# Approximate values from a learned model for materials that may not exist

Calculations on a (010)-oriented surface of Sc4Re9Si2C3 in Imm2 with ML-r²SCAN yield a nitrogen adsorption energy calculated with the r²SCAN functional of -1.8 eV.

Calculations on GaGeO3 in P-31m with ML-r²SCAN yield an isotope-pure κph at room temperature, averaged over directions (BTE, r2SCAN) of 28 W/(m K).

Calculations on Li2Hg2S2BrCl in Pmma with ML-HSE yield an estimated bandgap of 3.1 eV.

Calculations on KNa2InO4 in P63/m with ML-r²SCAN yield an electronic part of the relative permittivity (εel) of 2.9.